| Formula | Symmetry | Method | Remark | Result |
|---|---|---|---|---|
| Cs2F6IrRb | Fm-3m, no. 225 | ML-r²SCAN+rVV10 | - | effective mass of electrons 2.11 m_e |
| amorphous Si76B24 oxynitride with 64% N | - | ML-r²SCAN+rVV10 | a learned potential made the glass | E 171 GPa |
| (110) Al3FeSi2 surface | Pbcn, no. 60 | ML-RPBE | - | E_ads(H) from RPBE -0.51 eV |
| Al0.125Ga0.875As0.5Sb0.5/In0.4375Al0.5625As0.4375P0.5625 (substrate: InP(001)) | - | ML-HSE06 + SOC | this method failed a lab check | conduction-band offset (In0.4375Al0.5625As0.4375P0.5625 minus Al0.125Ga0.875As0.5Sb0.5) 0.11 eV |
| GaO8RhV2 | C2/m, no. 12 | ML-r²SCAN+U and HSE06 | - | static relative permittivity 10.4 |
| In0.5625Ga0.4375As0.0625Sb0.9375/GaSb (substrate: GaSb(001)) | - | ML-HSE06 + SOC | this method failed a lab check | conduction-band offset (GaSb minus In0.5625Ga0.4375As0.0625Sb0.9375) 0.21 eV |
| (111) As4Rh2Sr surface | Fddd, no. 70 | ML-DFT-r2SCAN | - | electron work function 3.69 eV |
| La2Sn9Sr | Imm2, no. 44 | ML-DFT-r2SCAN | - | G 25.3 GPa |
| amorphous Ge39Si24Sb3Te25Se9 | - | an ML model of a learned potential | - | density ρ 4.61 g cm⁻³ |
| a-SiO2/a-HfO2 (oxide layer: 50% Ce + 50% Sc, 3.6×10¹⁴ cations/cm²) | - | ML-DFT-r2SCAN | a learned potential made the glass; this method failed a lab check; the HfO2 is largely crystalline | Vth shift -0.382 V |
| CRh5Si3 | P6_3/mcm, no. 193 | ML-DFT-r2SCAN | - | G 80 GPa |
| Si1−xGex (x = 0.90625)/GaAs (substrate: GaAs(001)) | - | ML-HSE06 + SOC | this method failed a lab check | valence-band offset (Si0.09375Ge0.90625 minus GaAs) 0.50 eV |